These calculated values have been blurred a little, so none is exact.

For F migration by the vacancy mechanism in ZnO (P63mc, wurtzite, on O's site, paired with a vacancy of O, charge +3) (remark: The guest and the vacancy have formal charges of one sign, so they may repel, and be kept together only by the definition; The lowest form's or the saddle's largest moves, in the smaller cell and then in HSE06, add up to over 0.8 Å, so HSE06's value is less sure), the approximate r2SCAN upper limit on E_mig for 3D diffusion is about 1.44 eV.
The rigid work of separation obtained with approximate r²SCAN+rVV10 for 1L SnO/TaN(110) (remark: the sheet didn't stay whole) is about 2.02 J/m2.
In approximate r2SCAN, the solute segregation energy at the strongest trapping site associated with Br in the Mo matrix (T = 850 K) is -2.49 eV.
System: migration of the Al_Rh–V_Rh pair in Rh; functional: approximate r2SCAN; solute-vacancy binding energy (positive when binding is favorable): -0.03 eV.
We report the approximate r2SCAN metastable (0/−1) defect level above the top of the valence band for the silicon–hydrogen complex (Si_Hf–H_i) in zircon-type HfSiO4 as 2.72 eV.
Modelling a Σ27(552) grain boundary in Mo with S in hole 1 with approximate r2SCAN, one finds that the average segregation energy per defect is about -2.28 eV.
With exchange and correlation described by approximate HSE06 with spin–orbit coupling, the conduction-band offset (AlAs minus In0.5Al0.5P) for the InAlP (50% In)/AlAs heterojunction, pseudomorphic on GaAs(110) is about -0.28 eV.
In this work, the maximum E_saddle among steps that move the dopant for migration of the Nb_Zr–V_Zr pair in monoclinic ZrO2 (P21/c, monoclinic, triply negative) at the approximate r2SCAN level is about 3.49 eV.
If approximate r2SCAN is used for Mo in the Al matrix (T = 750 K), the resulting grain boundary segregation free energy is about -0.27 eV.
The entry for the ZnSeTe (6.25% Te)/ZnSSe (81.25% Se) heterojunction, pseudomorphic on ZnSe0.9375Te0.0625(110) records the approximate HSE06 with spin–orbit coupling valence-band offset (ZnSe0.9375Te0.0625 minus ZnS0.1875Se0.8125) as about -0.1 eV.
The approximate HSE06 data give the metastable (+3/+2) defect level above the top of the valence band for an oxygen divacancy (V_O–V_O) in ZnO as about 0.8 eV.
Based on approximate HSE06, the complex binding energy (positive if bound) for neutral pair from neutral constituents for the aluminum–yttrium complex (Al_Hf–Y_Zr) in ordered Hf0.5Zr0.5O2 (Pc, monoclinic, ordered alloy) (remark: the host may rearrange around Al_Hf–Y_Zr(0)) is estimated at about 1.28 eV.
In the case of wide sample 3 of the Si/amorphous Ti0.50Si0.50 junction with Si replaced by As at site 6 of the film (coordination shell of 7 Ti and 2 Si), the energy change on segregation from the bulk from approximate r²SCAN (VASP, relaxed) is about -0.72 eV.
We report the approximate PBE0 complex binding energy (positive if bound) for (Mg_Zn–O_i)^× formed from Mg_Zn^× + O_i^× for the magnesium–oxygen complex (Mg_Zn–O_i) in ZnGaInO4 (P2/m, monoclinic, ordered alloy) as about -0.1 eV.
